Calculated results with some random noise added

At the approximate HSE06 level, the nearest-neighbour configuration of Au on the Si sublattice and F at an interstitial site in diamond cubic Si (space group Fd-3m) shows a transition level above valence band (0/-1) of 0.61 eV.
At the approximate HSE06 level, P substituting for Si paired with substitutional Zr on the Si sublattice in α-quartz SiO2 (space group P3221) (remark: the host may rearrange around P_Si–Zr_Si(-1)) shows a location of ε(+1/-1) above the valence band edge of 5.99 eV.
At the approximate HSE06 level, an O_C substitution paired with an O atom occupying a C site in 4H-SiC shows a transition level above valence band (0/-1) of 3.27 eV.
At the approximate HSE06 level, a Ca_Al substitution beside a C_Al substitution in α-Al2O3 shows a ε(-2/-3) − E_V of 6.53 eV.
According to approximate HSE06, C on O's site next to C on O's site in bixbyite In2O3 (remark: C_O–C_O(+6) may not be converged; a level of C_O–C_O may be missing) has a E(+6/+4) − E_VBM of 0.16 eV.
According to approximate HSE06, one N atom in place of a host O atom adjacent to a vacancy on the O sublattice in InGaZnO4 (space group P2/m) (an ordered alloy) (remark: N_O–v_O(+6) may not be converged; the host may rearrange around N_O–v_O(+4); N_O–v_O(+4) may not be converged) has a +6/+4 level, VBM-referenced of 0.46 eV.
According to approximate HSE06, a complex of Nb replacing a Hf atom and Si replacing a Hf atom in monoclinic HfO2 (space group P21/c) has a +2/+1 thermodynamic level (from VBM) of 0.64 eV.
At the approximate HSE06 level, a nearest-neighbor pair of a V_W vacancy and a Nb atom occupying a W site in 2H-WSe2 (remark: at or just beyond a band edge in HSE06) shows a location of ε(+1/0) above the valence band edge of 0.29 eV.